Formula; Theory; Remark; ΔEf [eV atom⁻¹]
amorphous In2O3–WO3–SnO2–ZrO2 (30.7 mol% In2O3, 30.1 mol% WO3, 28.8 mol% SnO2, 10.5 mol% ZrO2); ML-r2SCAN+rVV10; a learned potential made the glass; -2.06
amorphous Ba0.72Sc0.28O0.86N0.19; ML-r2SCAN+rVV10; a learned potential made the glass; -2.73
amorphous Zr68La24Si8 oxide; ML-r2SCAN+rVV10; a learned potential made the glass; -3.66
amorphous Zn63Si21In10Sn6 oxide; ML-r2SCAN+rVV10; a learned potential made the glass; -1.98
amorphous Ge16Se45Te39; ML-r2SCAN+rVV10; a learned potential made the glass; -0.03
amorphous Si0.62Hf0.24Ta0.14O0.89N0.79; ML-r2SCAN+rVV10; a learned potential made the glass; -2.17
amorphous HfO1.24N0.51; ML-r2SCAN+rVV10; a learned potential made the glass; -3.11
amorphous Ta46Zr41N13 (mass density 2.835 g cm⁻³); ML-r2SCAN+rVV10; a learned potential made the glass; -0.04
amorphous SiO2–MgO–BaO (64 mol% SiO2, 20 mol% MgO, 16 mol% BaO); ML-r2SCAN+rVV10; a learned potential made the glass; -3.06
amorphous HfO2-BaO (molar ratio 76:24); ML-r2SCAN+rVV10; a learned potential made the glass; -3.65
amorphous B79W14Si7; ML-r2SCAN meta-GGA; a learned potential made the glass; 0.07
amorphous Si65Al28W7 oxide; ML-r2SCAN+rVV10; a learned potential made the glass; -2.94
amorphous Ta2O5–ZrO2 (37.9 mol% Ta2O5, 62.1 mol% ZrO2); ML-r2SCAN+rVV10; a learned potential made the glass; -3.30
amorphous Ga2O3-In2O3-ZnO (33.3 mol% ZnO and 18.3 mol% In2O3, balance Ga2O3); ML-r2SCAN+rVV10; a learned potential made the glass; -1.87
amorphous C8H23N18Si51 (mass density 2.981 g cm⁻³); ML-r2SCAN+rVV10; a learned potential made the glass; -0.09
Co71Ca17Sc12 glass; ML-r2SCAN meta-GGA; a learned potential made the glass; 0.06